1. intermetallic Y₄RuGa (No. 15): ML-r2SCAN meta-GGA width of hyperbolic range 0.000 eV
2. La2MgCoTe (P4/mmm): ML-r²SCAN+rVV10 width of hyperbolic range 0.000 eV
3. NiAuZn3 (P21/m): ML-r2SCAN meta-GGA width of hyperbolic range 0.000 eV
4. Mg₃AlSi₂ (magnesium aluminum silicide) (No. 65): ML-r2SCAN meta-GGA width of hyperbolic range 0.000 eV
5. intermetallic Sc₃Fe₂Mo (No. 123): ML-r2SCAN meta-GGA width of hyperbolic range 0.000 eV
6. Ca₃Ir₄P₄ (calcium iridium phosphide) (No. 71): ML-r2SCAN meta-GGA width of hyperbolic range 0.000 eV
7. intermetallic Y₃Mg (No. 123): ML-r2SCAN meta-GGA width of hyperbolic range 0.000 eV
8. V2Ga15Ni9Rh12 (P-31m): ML-r2SCAN meta-GGA width of hyperbolic range 0.000 eV